Surrogate-model predictions

## quartz (silica) (P3<sub>2</sub>21, no. 154), S-Ag pair (S<sub>O</sub>–Ag<sub>Si</sub>)
ML-predicted HSE results
E<sub>bind</sub> for (Ag<sub>Si</sub>–S<sub>O</sub>)′′′ formed from Ag<sub>Si</sub>′′′ + S<sub>O</sub><sup>×</sup> (isolated defects minus complex): 1.09 eV

## monoclinic hafnium oxide (P2<sub>1</sub>/c, no. 14), O-Lu pair (O<sub>Hf</sub>–Lu<sub>Hf</sub>)
estimated HSE results
E<sub>bind</sub> for (Lu<sub>Hf</sub>–O<sub>Hf</sub>)′ formed from Lu<sub>Hf</sub>′ + O<sub>Hf</sub><sup>×</sup> (isolated defects minus complex): 0.49 eV

## monoclinic zirconia, F-P pair (F<sub>i</sub>–P<sub>O</sub>)
surrogate HSE results
E<sub>bind</sub> for (P<sub>O</sub>–F<sub>i</sub>)<sup>••</sup> formed from P<sub>O</sub><sup>•••</sup> + F<sub>i</sub>′ (isolated defects minus complex): 2.26 eV

## α-alumina (R-3c, no. 167), Si-In pair (Si<sub>O</sub>–In<sub>Al</sub>)
surrogate HSE results
remark: shallow levels aren't counted
(6+/4+) level relative to the valence band maximum: 1.36 eV